1. GeO2 (Pbcn), interstitial Cl, in the growth that favours it most: ML-r2SCAN with HSE06 band edges (remark: further charges may be stable) defect formation energy E^f for a mid-gap Fermi level 8.39 eV
2. AgCuAl2Te4 (I-4), Si on Al's site, in the growth that favours it most: ML-r2SCAN+rVV10 with HSE06 band edges (remark: further charges may be stable) defect formation energy E^f for a mid-gap Fermi level 0.96 eV
3. fluorite calcium fluoride, point defect H_i, at the defect's most favorable μ limit: ML-r2SCAN with HSE06 band edges (remark: further charges may be stable) defect formation energy E^f for a mid-gap Fermi level 1.91 eV
4. AuBiSe (Pca21, orthorhombic), point defect Pb_Bi, at the defect's most favorable μ limit: ML-r2SCAN with HSE06 band edges (remark: further charges may be stable) defect formation energy E^f for a mid-gap Fermi level 0.44 eV
5. Sc2O3 (R-3c), interstitial Er: an ML model of the study of a defect (r2SCAN, against HSE06's band edges) (remark: further charges may be stable) ΔH_f of the defect at E_F = E_VBM + E_g/2 in its most favorable growth limit 0.15 eV
6. O5TiY2 (Pnma, orthorhombic), point defect Zr_Y, at the defect's most favorable μ limit: ML-r2SCAN with HSE06 band edges (remark: further charges may be stable) defect formation energy E^f for a mid-gap Fermi level -1.05 eV
7. AgAc5Se8 (P-42m), interstitial Ag, in the growth that favours it most: ML-r2SCAN+rVV10 with HSE06 band edges (remark: further charges may be stable) defect formation energy E^f for a mid-gap Fermi level 0.68 eV
8. ordered Al2CSe0.5S0.5 (I-4, tetragonal), point defect Si_Al, at the defect's most favorable μ limit: ML-r2SCAN with HSE06 band edges (remark: further charges may be stable) defect formation energy E^f for a mid-gap Fermi level 0.47 eV
9. CaMg3N4Si (I41/a, tetragonal), point defect Li_Mg, at the defect's most favorable μ limit: ML-r2SCAN with HSE06 band edges (remark: further charges may be stable) defect formation energy E^f for a mid-gap Fermi level 0.51 eV
10. Ag2CdGeTe3Se (Cm), interstitial H: an ML model of the study of a defect (r2SCAN+rVV10, against HSE06's band edges) (remark: further charges may be stable) ΔH_f of the defect at E_F = E_VBM + E_g/2 in its most favorable growth limit 1.47 eV
11. Mn3CdS4 (I-42m), S vacancy, in the growth that favours it most: ML-r2SCAN+rVV10 with HSE06 band edges (remark: further charges may be stable) defect formation energy E^f for a mid-gap Fermi level 2.10 eV
12. ordered Mg0.5Zn0.5Se (P-4m2, tetragonal), point defect Zn_Mg, at the defect's most favorable μ limit: ML-r2SCAN+rVV10 with HSE06 band edges (remark: further charges may be stable) defect formation energy E^f for a mid-gap Fermi level -0.06 eV